Estimates, from a fitted model

# ML-estimated Young's modulus [GPa]; ML-estimated formation enthalpy per atom [eV atom⁻¹]; ML-estimated thermal conductivity [W/(m K)]; ML-estimated Debye temperature [K]
MnN₂Nb₃: 333 -0.86 23 483
Si2.44Ti5.024Al0.268Ir0.268 (P63/mcm): 233 -0.76 8 503
Co0.6Fe1.4N0.65C0.27: 211 -0.10 10 420
cubic O₇SbYb₃ (#225): 210 -3.17 2.6 423
Ni₂Pb₃: 72 -0.01 19 174
O₇Se₃Si₂Y₄: 140 -3.15 2.9 394
Ge₂Sn₂TiZr₃: 166 -0.76 9 347
silver phosphide (Ag₃P): 71 0.03 26 203
C₀.₉Ti₀.₁V: 404 -0.59 23 814
Al₀.₇₆₈In₀.₀₃₂Co₆.₃₂W₀.₈₈: 261 -0.09 19 448
Eu4Ho6Zr6O27: 206 -3.81 2.5 441
La7.61Mn5.39 (R-3m): 34.3 -0.06 1.3 152
Tb₁.₉CoMg₃.₁: 67 -0.16 11 266
B₂CaN₂: 182 -1.21 15 693
MgP: 93 -0.68 3.6 462
Al₂Mn₃Sn₃: 109 -0.12 10 305
Hf3Fe4F21: 57 -3.30 1.9 293
Hf0.51Ta0.49B2: 556 -0.90 90 664
GeHgMg: 68 -0.19 2.4 225
Ti₀.₁₃Ta₀.₈₇C: 529 -0.77 37 622
ZrSn5: 92 -0.32 25 241
V₄H₈C₉N₄: 67 -0.16 5.9 447
Er₂Ho₂Lu₂O₂₁Sn₆: 234 -2.88 1.8 474
cubic Ca₀.₀₃V₀.₉₇C (#225): 442 -0.53 31 918